Neural-network predictions for real and hypothetical materials

Q: What does ML-DFT-r2SCAN give for monoclinic La4PtBi [C2/c]?
A: The solar absorptance αs (opaque) is 45 %.

Q: What does ML-DFT-r2SCAN give for Ca4ZnGa3AgSn4Ge3 [P-4m2]?
A: The solar absorptance αs (opaque) is 39 %.